Estimated by a model fitted to DFT

bixbyite In2O3 (space group Ia-3), complex of Cl on the O site and Fe in place of one In atom | estimated HSE06 (remark: shallow levels aren't counted) | +1/0 thermodynamic level below the CBM: 0.77 eV
wurtzite GaN, S at a N site next to a Ta_Ga substitution | estimated HSE06 (remark: shallow levels aren't counted) | transition level below conduction band (+3/+2): 1.43 eV